Predictions of a model fitted to DFT for materials that may not exist.

When the Bi2O2Se(103)/MgI2(0001) heterojunction is calculated with ML-r2SCAN+rVV10 with HSE06 band edges, the valence offset (film less substrate) is 1.4 eV.
When the B6P(0001)/BAsO4(100) heterojunction is calculated with ML-r2SCAN+rVV10 with HSE06 band edges, the valence offset (film less substrate) is 2.7 eV.
We ran ML-r2SCAN+rVV10 with HSE06 band edges on the SrCl2(110)/cubic La2O3(110) heterojunction and found that its valence offset (film less substrate) is -0.9 eV.
We ran ML-r2SCAN+rVV10 with HSE06 band edges on the AlSb(110)/Cu2ZnSiS4(010) heterojunction and found that its valence offset (film less substrate) is 1.0 eV.